These calculated values have been blurred a little, so none is exact

formula	space group	system	method	remark	result
hafnon (HfSiO4)	-	complex of a substitutional boron impurity at the silicon site and a substitutional lanthanum impurity at the hafnium site	approximate DFT-HSE06	the host may rearrange around B_Si–La_Hf(+1)	(+/0) CTL below the CBM 6.92 eV
Co	P63/mmc	Pd migration by the vacancy mechanism, hcp, on Co's site, paired with a vacancy of Co	approximate DFT-r2SCAN	-	ΔEm for 3D migration 0.98 eV
hexagonal GaN	-	complex of a substitutional carbon impurity at the gallium site and a substitutional indium impurity at the gallium site	approximate DFT-HSE06	-	association energy for (C_Ga–In_Ga)^{×} from C_Ga^{•} + In_Ga^{×} + e⁻ (isolated defects minus complex) 0 eV
Ti	P63/mmc	titanium-vacancy-assisted migration of titanium-site palladium, hcp	approximate DFT-r2SCAN	-	energy barrier for migration within the (0 0 1) plane 1.21 eV